Values estimated by a neural network for known or invented materials.

With ML-DFT (r2SCAN), we obtain for KZn4SbO7 (P63mc, #186) a high-frequency dielectric constant ε∞ of 3.86.
Calculations on GdAsO4 (I-4, #82) with ML-hybrid DFT (HSE06) yield a high-frequency dielectric constant ε∞ of 3.06.
With ML-HSE06, on the structure from r2SCAN+U, we obtain for Cr2MnMoO6 (R3, #146) a high-frequency dielectric constant ε∞ of 5.86.
Calculations on Hf14ZrNbO32 (P1, #1) with ML-r2SCAN+U and HSE06 yield a high-frequency dielectric constant ε∞ of 4.44.
Calculations on NiNb2O4 (Pnnm, #58) with ML-DFT (r2SCAN) yield a r2SCAN high-frequency relative permittivity of 10.9.
With ML-r2SCANh, we obtain for Na2Ti5Mo3O20 (P-1) a high-frequency dielectric constant ε∞ of 4.34.
Calculations on NiBAlO4 (Imma, #74) with ML-hybrid DFT (HSE06) yield a high-frequency dielectric constant ε∞ of 3.43.
Calculations on Mg3FeInN4 (Pm, #6) with ML-HSE06, on the structure from r2SCAN yield an ε∞ (HSE06) of 5.92.
With ML-hybrid DFT (HSE06), we obtain for NiWS4 (P2/c, #13) a high-frequency dielectric constant ε∞ of 11.5.
Calculations on Ba2GeNb4SnO12 (C2/c, #15) with ML-DFT (r2SCAN) yield a r2SCAN high-frequency relative permittivity of 5.98.
With ML-hybrid DFT (HSE06), we obtain for Cs14Sc2Sn7S21O3 (P21/c) a high-frequency dielectric constant ε∞ of 3.63.
With ML-hybrid DFT (HSE06), we obtain for Ba2V3O9 (Cc, #9) a high-frequency dielectric constant ε∞ of 3.76.